Machine-learning estimates, not calculations

At the ML-estimated HSE06 hybrid DFT level, a defect pair of a beryllium interstitial defect and an arsenic dopant on a gallium site in wurtzite gallium mononitride (P6$_3$mc) shows a binding energy (positive if they attract) (As_Ga(0) + Be_i(+2) + e⁻ → As_Ga–Be_i(+1)) of 1.14 eV.
At the ML-estimated HSE06 hybrid DFT level, a defect pair of an arsenic-site vacancy and antisite arsenic on the gallium sublattice in ZB gallium monoarsenide shows a binding energy (positive if they attract) (As_Ga(0) + v_As(-1) → As_Ga–v_As(-1)) of 1.39 eV.
At the ML-HSE06 hybrid DFT level, a defect pair of a magnesium dopant on a zirconium site and a beryllium dopant on a zirconium site in monoclinic zirconium oxide shows a binding energy (positive if they attract) (Be_Zr(+1) + Mg_Zr(0) → Be_Zr–Mg_Zr(+1)) of 1.23 eV.
At the ML-HSE06 hybrid DFT level, a defect pair of tellurium on a lattice site and silicon on a lattice site in germanium-I shows a binding energy (positive if they attract) (between neutral defects) of -0.08 eV.
According to ML-HSE06 hybrid DFT, As on O's site next to W on La's site in rhombohedral LaAlO3 (R-3c) has a binding energy (positive if they attract) (As_O(0) + W_La(+2) → As_O–W_La(+2)) of 1.75 eV.
At the estimated HSE06 hybrid DFT level, a defect pair of a niobium dopant on a boron site and a hafnium dopant on a boron site in h-boron nitride (P6$_3$/mmc) shows a binding energy (positive if they attract) (Hf_B(+1) + Nb_B(0) → Hf_B–Nb_B(+1)) of 0.98 eV.
According to surrogate HSE06 hybrid DFT, a defect pair of a vanadium interstitial defect and antisite aluminum on the nitrogen sublattice in wurtzite aluminium nitride (P6$_3$mc) has a binding energy (positive if they attract) (between neutral defects) of 2.93 eV.
According to ML-HSE06 hybrid DFT, a defect pair of a sulfur dopant on an oxygen site and a germanium dopant on a silicon site in orthorhombic disilicon dinitride oxide (Si$_2$N$_2$O) (Cmc2$_1$) has a binding energy (positive if they attract) (Ge_Si(-2) + S_O(0) → Ge_Si–S_O(-2)) of 1.09 eV.
At the ML-HSE06 hybrid DFT level, a defect pair of a niobium dopant on a tungsten site and a niobium dopant on a tungsten site in 2H-tungsten(IV) sulfide shows a binding energy (positive if they attract) (Nb_W(-1) + Nb_W(-1) → Nb_W–Nb_W(-2)) of -0.63 eV.
At the surrogate HSE06 hybrid DFT level, a defect pair of a nickel interstitial defect and a lanthanum dopant on a hafnium site in m-hafnium dioxide shows a binding energy (positive if they attract) (La_Hf(-1) + Ni_i(+3) → La_Hf–Ni_i(+2)) of 1.02 eV.
At the surrogate HSE06 hybrid DFT level, a defect pair of a vanadium interstitial defect and sulfur on a lattice site in c-elemental silicon shows a binding energy (positive if they attract) (S_Si(+1) + vanadium_i(+1) → S_Si–vanadium_i(+2)) of 0.74 eV.
At the estimated HSE06 hybrid DFT level, a defect pair of a hydrogen interstitial defect and a molybdenum dopant on an indium site in cubic indium sesquioxide shows a binding energy (positive if they attract) (Mo_In(+1) + H_i(+1) → Mo_In–H_i(+2)) of -0.3 eV.